Estimated by a model fitted to DFT

cubic Co$_2$MnGa(110)/cubic PbTe(110) interface
functional: surrogate r2SCAN+rVV10
remark: this method failed a lab check: work of separation
work of separation: 1.37 J m-2

tetragonal MoB(001)/hexagonal TaB$_2$(0001) interface
functional: surrogate r2SCAN+rVV10
work of separation: 5.61 J m-2

tetragonal CuMnAs(001)/monoclinic ZrSe$_3$(001) interface
functional: surrogate r2SCAN+rVV10
remark: this method failed a lab check: work of separation
work of separation: 1.36 J m-2

cubic YPd$_3$(111)/hexagonal TaS$_2$(0001) interface
functional: surrogate r2SCAN+rVV10
work of separation: 2.1 J m-2

Ca(111)/Sc$_2$Si$_2$O$_7$(110) stack
functional: surrogate r2SCAN+rVV10
remark: this method failed a lab check: a work of adhesion's change between two substrates
work of separation: 1.13 J m-2

hexagonal Lu(10$\bar{1}$0)/tetragonal LaOF(101) interface
functional: surrogate r2SCAN+rVV10
remark: this method failed a lab check: work of separation
work of separation: 1.34 J m-2

tetragonal NbTe$_4$(100)/hexagonal Zr$_2$N$_2$S(0001) interface
functional: surrogate r2SCAN+rVV10
remark: this method failed a lab check: work of separation
work of separation: 0.49 J m-2

cubic MgAg(110)/orthorhombic Sc$_2$S$_3$(001) interface
functional: surrogate r2SCAN+rVV10
remark: this method failed a lab check: work of separation
work of separation: 0.91 J m-2

Ca(111)/C-terminated Ti$_3$AlC(111) stack
functional: surrogate r2SCAN+rVV10
remark: this method has passed no lab check, and failed one on pairs that react
work of separation: 2.59 J m-2

P63/mmc V2AlC(0001) on C2221 BaNb2O6(010)
functional: surrogate r2SCAN+rVV10
remark: this method failed a lab check: work of separation
work of separation: 2.13 J m-2

P21/m MoTe2(001) on P6/mmm SrPd5(10-10)
functional: surrogate r2SCAN+rVV10
work of separation: 1.44 J m-2

cubic Al(111)/cubic FeNi$_3$(100) interface
functional: surrogate r2SCAN+rVV10
work of separation: 4.66 J m-2

P63/mmc Zr3Al3C5(0001) on F-43m InAs(110)
functional: surrogate r2SCAN+rVV10
remark: this method failed a lab check: work of separation
work of separation: 1.56 J m-2

cubic HfN(100)/cubic YH$_2$(111) interface
functional: surrogate r2SCAN+rVV10
work of separation: 1.73 J m-2

orthorhombic BaCu$_2$S$_2$(001)/rhombohedral RbNdS$_2$(10$\bar{1}$4) interface
functional: surrogate r2SCAN+rVV10
work of separation: 1.23 J m-2

cubic Cr$_3$Si(110)/tetragonal Zr$_2$Si(001) interface
functional: surrogate r2SCAN+rVV10
work of separation: 4.56 J m-2